Output of a DFT surrogate for materials that may not exist (not first-principles results)

Calculations on CuSbTe (P21/c) with ML-r2SCAN+rVV10 yield a stiffness matrix element C33 of 75 GPa.
Calculations on orthorhombic MoCrRuPd (Pmmm) with ML-r2SCAN yield a spin polarization of the density of states at the Fermi level of 6 %.
Calculations on monoclinic Fe3Ag5Rh3Au (C2/m) with ML-r2SCAN yield an imaginary part of the interband dielectric function at 5 eV of 5.03.
With ML-r2SCAN, we obtain for monoclinic Sr3Y6Mg2Cu10 (P2/m) a plasmonic quality factor −ε1/ε2 at 633 nm of 0.64.